ScZrAu6 (Pmm2) / ML-DFT (r2SCAN) / ΔHf -0.6 eV atom⁻¹